Output of a DFT surrogate (not simulated directly):

Q: What does ML-HSE06 + SOC give for the interface of Ge0.40625Si0.59375 with Al0.5In0.5P on a (001) Si0.75Ge0.25 substrate (remark: this method failed a lab check)?
A: The hole barrier from the first layer into the second is 0.65 eV.